Machine-learning estimates (not simulated directly)

ML-r2SCAN meta-GGA run on orthorhombic YGe2 (Cmcm, no. 63) finished: colour parameter L* = 76.3
ML-r2SCAN meta-GGA run on monoclinic Pt4SnB (C2/c, no. 15) finished: colour parameter L* = 78.5
ML-r2SCAN meta-GGA run on hexagonal ZrMnCGa (P63mc, no. 186) finished: colour parameter L* = 75.1
ML-r2SCAN meta-GGA run on Ca3Sc4TaIn2N3 (P3m1) finished: colour parameter L* = 72.6
ML-r2SCAN meta-GGA run on Y8RhSe4S3 (R-3m) finished: colour parameter L* = 62.5
ML-r2SCAN meta-GGA run on La2Cd4Ni2IrRh (P-4m2) finished: colour parameter L* = 79.6
ML-r2SCAN meta-GGA run on hexagonal SrSc2Al2GeN (P-6m2, no. 187) finished: colour parameter L* = 74.0
ML-r2SCAN meta-GGA run on tetragonal YMgRh4Zr2 (P4/mmm, no. 123) finished: colour parameter L* = 70.7
ML-r²SCAN+rVV10 run on monoclinic Y4Cr2Sn3PS4 (P2/m, no. 10) finished: colour parameter L* = 68.9
ML-r2SCAN meta-GGA run on NbIr3Pt4 (P-62m) finished: colour parameter L* = 83.6
ML-r2SCAN meta-GGA run on hexagonal LaAgIn (P-62m, no. 189) finished: colour parameter L* = 80.2
ML-r2SCAN meta-GGA run on Eu6Dy10Mg6CuNi7 (I4mm) finished: colour parameter L* = 78.9
ML-r2SCAN meta-GGA run on tetragonal Sc3Rh2Sb (P4/mmm, no. 123) finished: colour parameter L* = 74.8
ML-r2SCAN meta-GGA run on ZrTiNb4 (F-43m) finished: colour parameter L* = 83.1
ML-r2SCAN meta-GGA run on rhombohedral Sr2Au6AlSi (R-3m, no. 166) finished: colour parameter L* = 81.5
ML-r2SCAN meta-GGA run on monoclinic Hf2CuLi (P21, no. 4) finished: colour parameter L* = 78.7
ML-r2SCAN meta-GGA run on orthorhombic Hf2Mn3Zn11InTe (Amm2, no. 38) finished: colour parameter L* = 80.6
ML-r2SCAN meta-GGA run on Ca6Zn3Ag2Pd (P-3m1) finished: colour parameter L* = 82.8
ML-r2SCAN meta-GGA run on orthorhombic SiAg2Mg (Cmcm, no. 63) finished: colour parameter L* = 78.3
ML-r2SCAN meta-GGA run on BaLa8Ir4 (C2/m) finished: colour parameter L* = 71.1
ML-r2SCAN meta-GGA run on Ti4CoAu3 (P4/mmm) finished: colour parameter L* = 74.6
ML-r2SCAN meta-GGA run on orthorhombic Ba8NiH2Ga (Cmmm, no. 65) finished: colour parameter L* = 73.5
ML-r2SCAN meta-GGA run on tetragonal La2ZnAg4Sn3 (P-4m2, no. 115) finished: colour parameter L* = 76.4
ML-r2SCAN meta-GGA run on orthorhombic CaHfRu6B4 (Pmmm, no. 47) finished: colour parameter L* = 72.7
ML-r2SCAN meta-GGA run on Ba3Ga2Ge4 (C2/m) finished: colour parameter L* = 71.6
ML-r2SCAN meta-GGA run on cubic Hf3TiP (I-43d, no. 220) finished: colour parameter L* = 78.6
ML-r2SCAN meta-GGA run on tetragonal VNi3Ga2 (P4/mmm, no. 123) finished: colour parameter L* = 75.8
ML-r2SCAN meta-GGA run on orthorhombic Ba3Sr4Au4 (Immm, no. 71) finished: colour parameter L* = 84.8
ML-r2SCAN meta-GGA run on rhombohedral SrMgAgAu (R3m, no. 160) finished: colour parameter L* = 85.6
ML-r2SCAN meta-GGA run on tetragonal ordered Mg0.25Zn0.75Au (I4/mmm, no. 139) finished: colour parameter L* = 88.7
ML-r2SCAN meta-GGA run on orthorhombic Mg3GeRh4 (Pmmm, no. 47) finished: colour parameter L* = 78.2
ML-r2SCAN meta-GGA run on tetragonal Rh5HgIn4 (P4/mmm, no. 123) finished: colour parameter L* = 77.0